| Compound | Symmetry | Functional | Refractive index at long wavelengths |
|---|---|---|---|
| triclinic Na1 O5 Pt2 Rb1 | P-1 | ML-r²SCAN+U shifted to the HSE06 gap | 2.18 |
| triclinic H10 N4 S26 Se2 Sn2 | P-1 | ML-r²SCAN+rVV10 shifted to the HSE06 gap | 2.32 |
| monoclinic Ag1 Na1 O1 | C2/m | ML-r²SCAN shifted to the HSE06 gap | 2.10 |
| rhombohedral Mn2 O6 Sc1 Ta1 | R3 | ML-r²SCAN+U shifted to the HSE06 gap | 2.08 |
| monoclinic Ag2 Hg1 S1 Te3 Ti1 | Cm | ML-r²SCAN shifted to the HSE06 gap with spin–orbit coupling | 3.23 |
| tetragonal Ca1 Mn1 Ni1 O9 V2 | I4<sub>1</sub>/a | ML-r²SCAN+U shifted to the HSE06 gap | 2.27 |
| monoclinic S1 Sb1 Te1 | Cc | ML-r²SCAN+rVV10 shifted to the HSE06 gap | 4.00 |
| CaGd2Se2F4 | I4/mmm | ML-r²SCAN shifted to the HSE06 gap | 2.25 |
| monoclinic C<sub>8</sub>H<sub>16</sub>Au<sub>2</sub>N<sub>8</sub>Zn | C2/m | ML-r²SCAN+rVV10 shifted to the HSE06 gap | 1.86 |
| LiAgBr2 | P-4m2 | ML-r²SCAN+rVV10 shifted to the HSE06 gap | 1.82 |
| tetragonal N2 O7 W1 | P-42<sub>1</sub>m | ML-r²SCAN+rVV10 shifted to the HSE06 gap | 1.88 |
| hexagonal Lu1 O3 P1 | P6<sub>3</sub>cm | ML-r²SCAN+U shifted to the HSE06 gap | 1.84 |
| triclinic Fe1 H2 O10 Sb2 V1 | P-1 | ML-r²SCAN+U shifted to the HSE06 gap | 1.96 |
| tetragonal B1 Cs1 F2 Ni2 O3 | I-42m | ML-r²SCAN shifted to the HSE06 gap | 1.62 |
| orthorhombic B3 Ca1 La1 O7 | Cmme | ML-r²SCAN shifted to the HSE06 gap | 1.79 |
| Bi2Se2Te | R3m | ML-r²SCAN shifted to the HSE06 gap with spin–orbit coupling | 4.93 |